Approximate values: calculated results with some random noise added.

Modelling a vacancy–Nb defect pair (V_Sr–Nb_Ti) in antiferrodistortive SrTiO₃ (remark: sensitive to the host's soft mode; the perfect host can distort, which the reference lacks; the host may rearrange around Nb_Ti–v_Sr(+2); a lower state of Nb_Ti–v_Sr(+2) may be missing) with approximate r²SCAN, one finds that the metastable (1+/2+) thermodynamic transition level above the valence band edge is 0.55 eV.
Within the approximate HSE06 approximation, the metastable (7+/8+) thermodynamic transition level above the valence band edge for a vacancy–C defect pair (V_O–C_O) in o-HfO₂ (Pca2₁) (remark: the host may rearrange around C_O–v_O(+8); C_O–v_O(+8) may not be converged) takes the value about 1.19 eV.
Here the metastable (3-/2-) thermodynamic transition level above the valence band edge for a vacancy–Ca defect pair (V_Al–Ca_La) in rhombohedral LaAlO₃ (R-3c) is given by approximate HSE06 as about 1.8 eV.
Going by approximate HSE06, the metastable (2-/1-) thermodynamic transition level above the valence band edge for a Ge–Ge defect pair (Ge_Zr–Ge_Zr) in m-ZrO₂ should be 3.1 eV.
For a vacancy–vacancy defect pair (V_O–V_O) in ordered Hf₀.₅Zr₀.₅O₂ (Pc, alloy with ordered site occupancy), we find the approximate r²SCAN metastable (2-/1-) thermodynamic transition level above the valence band edge to be 4.34 eV.
